Q: What does ML-DFT (r2SCAN) give for InLuPt (#189)?
A: The ρ(300 K) is 36.9 μΩ·cm.